Surrogate-model predictions (not first-principles results)

| Formula | Symmetry | Case | Functional | Remark | Result |
|---|---|---|---|---|---|
| InAs/Al0.875Ga0.125As0.125Sb0.875 interface (substrate: In0.5Al0.5As0.75Sb0.25(001)) | - | - | ML-HSE06 + SOC | this method failed a lab check | VBO (InAs relative to Al0.875Ga0.125As0.125Sb0.875) -0.22 eV |
| gallium oxide | P-3m1, #164 | (01-11) slab, from the bulk band edges | ML-HSE06 | - | IP 8.71 eV |
| CaYAgTe2Se | Cmcm, #63 | (111) slab | ML-r²SCAN | - | surface formation energy 0.44 J/m² |
| Bi2Zn5O8 | I4/mmm, #139 | (112) slab | ML-r²SCAN | - | surface formation energy 0.59 J/m² |
| Y3Pt2In3 | P-62m, #189 | - | ML-r²SCAN | - | shear modulus of elasticity 37.6 GPa |
| aluminum arsenide | P6_3mc, #186 | (11-20) slab | ML-r2SCAN+rVV10 | - | IP 5.67 eV |
| Hf3Pd4Si4 | I-43m, #217 | Pd and Si on each other's sites, charge: 0 | ML-r²SCAN | - | energy cost of swapping two nearby atoms 1.81 eV |
| Mg2VRh3 | Cmmm, #65 | - | ML-r²SCAN | - | E_f -0.55 eV atom⁻¹ |
| amorphous Se0.62Te0.22Si0.09Ga0.07 | - | - | ML-r2SCAN+D3 | a learned potential made the glass | ΔEf -0.15 eV atom⁻¹ |
| InGaP2(001)/Zr interface | - | - | ML-r²SCAN | - | specific interfacial energy -2.30 J/m² |
| Co2AlC | P63/mmc | Al and Co on each other's sites, charge: 0 | ML-r²SCAN | - | energy cost of swapping two nearby atoms 1.91 eV |
| Sc2GaAlO6 | P2_1/c, #14 | - | ML-r²SCAN | - | effective mass of electrons 3.3 mₑ |
| cubic RhSi(100)/cubic NaBr(100) interface | - | - | ML-r2SCAN+rVV10 | this method failed a lab check | separation work 0.45 J/m² |
| amorphous Al2O3/crystalline Mo3Nb interface, with 4.5 O/nm² at the interface | - | - | ML-r²SCAN | a learned potential made the glass; this method failed a lab check | eWF 4.44 eV |
| single-layer GaSe/Ag(110) | - | - | ML-r2SCAN+rVV10 with HSE06 band edges | this method failed a lab check | ΦBn 0.53 eV |
| Ga(SeO4)F | C2/c | at 300 K | ML-r²SCAN | - | lattice thermal conductivity κ_pure of isotopically pure material 4.4 W/m·K |